{"compound": "monoclinic ZnCd16Hg15O32", "space_group": "C2/m", "system": "Zn–Cd antisite pair, charge: 0", "method": "ML-r2SCAN", "energy to exchange two nearby atoms [eV]": 0.04}